Approximate values from a learned model for real and hypothetical materials (not calculations):

When a dilute Pt solute in Ca (Im-3m) is calculated with ML-r2SCAN, the solution energy referenced to the solute's elemental chemical potential is -1.45 eV.
We ran ML-r2SCAN+rVV10 on the (103) surface of Cu2MgZrS4 (I-4) and found that its E_surf is 0.70 J/m2.
When a-ZrO₂ covered by crystalline W₃ZrN₄ is calculated with ML-r2SCAN (remark: a learned potential made the glass), the unrelaxed interfacial separation energy per unit area is 1.60 J/m2.
When the ZnSiAs₂ (110)/AgCl (100) heterojunction is calculated with ML-r2SCAN+rVV10 with HSE06 band edges, the band offset VBM(ZnSiAs₂) − VBM(AgCl) is 1.36 eV.